| Formula | Theory | Remark | Result |
|---|---|---|---|
| Ti0.8Hf0.2O1.45N0.36 on a GaN substrate | ML-r2SCAN with hybrid band edges | a learned potential made the glass; this method failed a lab check | conduction band offset (CBO, barrier for electrons) 0.32 eV |
| crystalline MoVN2 on amorphous HfO2 with 7 O/nm² between them | ML-r2SCAN meta-GGA | a learned potential made the glass | work of separation W_sep without relaxation 3.58 J/m2 |